- tetragonal CuAl₂(101) on tetragonal AgInS₂(110): ML-r2SCAN+rVV10 with HSE06 band edges (remark: this method failed a lab check) Schottky barrier to the conduction band -0.12 eV
- fcc Cu(110) on tetragonal Ba₂SnO₄(001): ML-r2SCAN+rVV10 with HSE06 band edges (remark: this method failed a lab check) Schottky barrier to the conduction band 1.12 eV
- cubic HfRu(110) on orthorhombic LaAlO₃(001): ML-r2SCAN+rVV10 with HSE06 band edges (remark: this method failed a lab check) Schottky barrier to the conduction band 1.74 eV
- NaTl-type LiGa(111) on hexagonal SrCuAs(112̄0): ML-r2SCAN+rVV10 with HSE06 band edges (remark: this method failed a lab check) Schottky barrier to the conduction band 0.48 eV
- bcc Mo(110) on wurtz-stannite Cu₂CdSiSe₄(010): ML-r2SCAN+rVV10 with HSE06 band edges (remark: this method failed a lab check) Schottky barrier to the conduction band 0.60 eV
- cubic ScAl₃(111) on orthorhombic Bi₂O₂S(110): ML-r2SCAN+rVV10 with HSE06 band edges (remark: this method failed a lab check) Schottky barrier to the conduction band -0.47 eV
- fluorite-type NiSi₂(110) on orthorhombic OsAs₂(101): ML-r2SCAN+rVV10 with HSE06 band edges (remark: this method failed a lab check) Schottky barrier to the conduction band 0.59 eV
- AlB2-type YbSi₂(112̄0) on rhombohedral KYS₂(101̄1): ML-r2SCAN+rVV10 with HSE06 band edges (remark: this method failed a lab check) Schottky barrier to the conduction band 0.71 eV
- P63/mmc MnAs(10-10) on P-1 HfZrO4(001) [baddeleyite (001)]: ML-r2SCAN+rVV10 with HSE06 band edges (remark: this method failed a lab check) Schottky barrier to the conduction band 1.59 eV
- cubic Co₂MnSi(110) on rhombohedral Bi₂Te₃(0001): ML-r2SCAN+rVV10 with HSE06 band edges (remark: this method failed a lab check) Schottky barrier to the conduction band -0.72 eV
- cubic ZrIr₃(100) on rhombohedral CaCN₂(011̄2): ML-r2SCAN+rVV10 with HSE06 band edges (remark: this method failed a lab check) Schottky barrier to the conduction band 2.40 eV
- P4/mmm CuAu(001) on Pnma Sr2Si(001): ML-r2SCAN+rVV10 with HSE06 band edges (remark: this method failed a lab check) Schottky barrier to the conduction band 0.44 eV
- hcp Lu(101̄0) on rhombohedral Bi₂Te₂Se(0001): ML-r2SCAN+rVV10 with HSE06 band edges (remark: this method failed a lab check) Schottky barrier to the conduction band -0.54 eV
- P-421c Pd4S(001) on Pnma BaCu2S2(001): ML-r2SCAN+rVV10 with HSE06 band edges (remark: this method failed a lab check) Schottky barrier to the conduction band 1.52 eV
- Pm-3m RuAl(100) on R-3c Fe2O3(0001): ML-r2SCAN+rVV10 with HSE06 band edges (remark: this method failed a lab check) Schottky barrier to the conduction band 1.10 eV
- D03 LaMg₃(111) on ferroelectric orthorhombic ZrO₂(100): ML-r2SCAN+rVV10 with HSE06 band edges (remark: this method failed a lab check) Schottky barrier to the conduction band 0.87 eV